{"formula": "Y₅Ru₂Bi", "sg": "I4/mcm, no. 140", "xc": "ML-r2SCAN", "R at λ = 650 nm [%]": 52.2}